Neural-network predictions for real and hypothetical materials (not simulated directly):

We ran ML-DFT (r2SCAN) on Mg4AgSi2 (Cmmm) and found that its lowest plasma frequency is 4.72 eV.

We ran ML-DFT (r2SCAN) on InZnLa₂ (Pmm2) and found that its lowest plasma frequency is 2.60 eV.

We ran ML-DFT (r2SCAN) on CoAu₅Sc₄ (P4/mmm) and found that its unscreened plasma energy of free electrons is 4.48 eV.

When NiTiC (P-62m) is calculated with ML-DFT (r2SCAN), the reflectance (650 nm) is 47.3 %.

We ran ML-DFT (r2SCAN) on C₁₈Sc₆Cl₁₀ (P-1) and found that its r2SCAN gap without the coupling is 0.63 eV.

We ran ML-DFT (r2SCAN) on FeMn2ZrN (P4/mmm) and found that its spin polarisation at Fermi level is -23 %.

When LaHIBr (P6₃mc) is calculated with ML-r²SCAN+rVV10, the electron mass (along c) is 6.7 m_e.

We ran ML-r²SCAN+rVV10 on AlCsS₂ (C2/c) and found that its mean phonon frequency is 214 cm-1.